Estimates for ideal, clean interfaces

Formula; Method; Remark; Work of interfacial separation [J/m^2]
Pm-3m TbZn (100)/R-3m NaYS₂ (0001) interface; ML-estimated r2SCAN+rVV10; this method failed a lab check: work of separation; 0.86
Fm-3m Ag (100)/I4₁/amd Mg₂NF (100) interface; ML-estimated r2SCAN+rVV10; this method failed a lab check: work of separation; 1.08